Predictions of a model fitted to DFT for known or invented materials (not calculations)

| Compound | Symmetry | System | Functional | Result |
|---|---|---|---|---|
| (10-11)-oriented KSnBi surface | P3_1, trigonal | - | ML-r2SCAN | adsorption energy of H by r2SCAN 0.13 eV |
| (1 1 0)-oriented HfVFe2GeN5 surface | P4, tetragonal | - | ML-RPBE | adsorption energy of H by RPBE -0.46 eV |
| (1 1 0)-oriented BaCe8NbGa26AlO5 surface | I4mm, tetragonal | - | ML-r2SCAN | adsorption energy of S by r2SCAN -2.13 eV |
| titanium carbide (TiC) | Fm-3m, cubic | (1 0 0) slab | an ML model of the study of adsorption in HSE06+D4 (starting from r2SCAN's structures) | adsorption energy of OH by HSE06+D4 0.12 eV |
| Ti8VC4S8 | R-3m | (0001) surface | ML-r2SCAN | adsorption energy of OH by r2SCAN -0.64 eV |
| (1 1 1)-oriented Sr5W3O14 surface | Aea2, orthorhombic | - | an ML model of the study of adsorption in HSE06+D4 (starting from r2SCAN's structures) | adsorption energy of S by HSE06+D4 0.21 eV |
| (1 1 2)-oriented ZrNb2Si surface | I4/mmm, tetragonal | - | ML-r2SCAN | adsorption energy of Cl by r2SCAN -2.77 eV |
| (0 0 1)-oriented AgSb5As surface | P4/mmm, tetragonal | - | ML-r2SCAN | adsorption energy of O by r2SCAN 0.83 eV |